Surrogate-model predictions

wurtzite ZnO, Mn atom at an interstitial site beside As at an O site / estimated HSE06 (remark: shallow levels aren't counted) / transition level above valence band (+2/+1) 1.34 eV
zinc-blende SiGe (F-43m), Cu_i interstitial beside an extra, interstitial Cu atom, an ordered alloy / ML-estimated HSE06 (remark: shallow levels aren't counted) / transition level above valence band (+2/0) 0.51 eV
In2O3 (Ia-3), W_In–V_In complex carrying total charge 0, bixbyite / ML-predicted r2SCAN / diffusion barrier 3.24 eV
NiSi2 (Fm-3m), yttrium hopping via vacancies, fluorite-type, on Si's site, paired with a vacancy of Si / estimated r2SCAN / kinetic barrier to long-range diffusion 2 eV
diamond (C), complex formed by substitutional vanadium and substitutional N / ML-predicted HSE / binding energy of the complex for N_C× + vanadium_C× ⇌ (N_C–vanadium_C)× (energy cost of separating the pair) 3.2 eV
rutile SnO2, Be substituting for Sn and a single Cu interstitial on neighbouring sites / estimated HSE06 (remark: shallow levels aren't counted) / +2/+1 transition level relative to the CBM (downward) 2.8 eV
fluorite CaF2, Na on Ca's site next to Ta on Ca's site / ML-estimated HSE06 (remark: shallow levels aren't counted) / transition level above valence band (-1/-2) 8.79 eV
monoclinic zirconia, W on the Zr site paired with the vanadium interstitial / estimated HSE06 hybrid DFT / binding energy (positive if they attract) (Fermi level at the conduction band's bottom) 0.91 eV
ZnSe (F-43m), interstitial nickel diffusion, zinc-blende, charge +2 / ML-predicted r2SCAN / migration barrier 0.53 eV
Ge, +2 state of Sb(i), diamond-cubic / estimated HSE06 / kinetic barrier to long-range diffusion 1.16 eV
c-Si, interstitial Cl next to interstitial Na / surrogate HSE06 (remark: shallow levels aren't counted) / +1/0 thermodynamic level below the CBM 0.28 eV
wurtzite AlN, extra N atom between lattice sites next to an interstitial C atom / surrogate HSE06 (remark: shallow levels aren't counted) / transition level above valence band (-1/-3) 4.67 eV
monoclinic HfO2 (P21/c), Be in place of one Hf atom next to P replacing an O atom / surrogate HSE06 / reaction energy gain for Be_Hf(-2) + P_O(+3) → Be_Hf–P_O(+1) 4.23 eV
4H-SiC, complex of a nickel atom at an interstitial site and a silicon interstitial / ML-estimated HSE06 / Fermi-level-dependent binding energy at mid-gap 0.97 eV
Hf0.5Zr0.5O2 in hafnia's polar orthorhombic form, with Hf and Zr in alternate (001) planes, substitutional Mg on the Hf site immediately neighbouring As at a site normally held by Hf / estimated HSE06 (remark: shallow levels aren't counted) / thermodynamic charge transition level (+1/-1) from the valence band 1.13 eV
α-Al2O3, Te on O's site next to interstitial H / surrogate HSE06 / binding energy (positive if they attract) (Fermi level at mid-gap) 0.72 eV
rock-salt MgO, one Ti atom in place of a host Mg atom with one P atom in place of a host Mg atom as its nearest neighbour / ML-HSE06 / stabilization energy of the pair in P_Mg(+1) + Ti_Mg(0) → P_Mg–Ti_Mg(+1) 0.75 eV
zinc-blende GaP (F-43m), complex of substitutional Cd on the Ga site and Be on the Ga sublattice at nearest-neighbour separation / ML-estimated HSE06 / energy gain upon Be_Ga(-1) + Cd_Ga(-1) → Be_Ga–Cd_Ga(-2) -0.29 eV
β-Si3N4, complex of a Sc_Si substitution and a V_N vacancy / estimated HSE06 (remark: shallow levels aren't counted) / E(-2/-3) − E_VBM 5.72 eV
ZrSiO4, Zn_int, q = +2, zircon-type / surrogate HSE06 / migration energy 0.09 eV
quartz (SiO2) (P3221), F_O-Na_Si complex / ML-estimated HSE06 (remark: shallow levels aren't counted) / +1/0 ionization level above the VBM 1.13 eV
wurtzite GaN, Fe substituting for Ga with Mn occupying one Ga site as its nearest neighbour / surrogate HSE06 / complex binding energy, Fe_Ga(0) + Mn_Ga(-1) → Fe_Ga–Mn_Ga(-1) 0.22 eV
β-Ga2O3 (C2/m), Ca-on-Ga substitution adjacent to the Ga monovacancy / ML-HSE06 / binding energy of the pair in charge state -1 0.73 eV
cubic BAs (F-43m), C interstitial beside Zr substituting for B / ML-predicted HSE06 / binding energy with the Fermi level at mid-gap 0.53 eV
cuprite Cu2O, nearest-neighbor pair of an extra, interstitial lithium atom and nitrogen at an oxygen site / ML-estimated HSE06 (remark: shallow levels aren't counted) / transition level above valence band (+1/0) 0.01 eV
2H-MoS2, substitutional Zr on the Mo site next to the Zr-on-Mo substitution / ML-HSE06 / Fermi-level-dependent binding energy at mid-gap -1.6 eV
rhombohedral LiTaO3, Pd in interstitial configuration with charge 0 / surrogate r2SCAN / migration barrier 0.77 eV
hexagonal La2O3 (P-3m1), nearest-neighbour configuration of the Cd-on-La substitution and one C atom in place of a host O atom / ML-estimated HSE06 (remark: shallow levels aren't counted) / E(+5/+3) − E_VBM 2.46 eV
hexagonal BN, zirconium in place of one boron atom beside substitutional copper on the boron sublattice / surrogate HSE06 (remark: shallow levels aren't counted) / charge transition level (+1/0) below the conduction band minimum 4.5 eV
GeO2 (P3121), Lu in interstitial configuration in the +3 charge state, α-quartz / surrogate r2SCAN / migration barrier 0.67 eV
zinc-blende GaAs (F-43m), Lu on the Ga sublattice paired with Ca occupying one Ga site at nearest-neighbour distance / estimated HSE06 (remark: shallow levels aren't counted) / 0/-1 thermodynamic level (from VBM) 0.09 eV
wurtzite BeO, pair made of a Na-on-Be substitution and an interstitial vanadium atom / ML-HSE06 hybrid DFT / pair binding energy (positive means attraction) for n-type limit, E_F = E_c -0.89 eV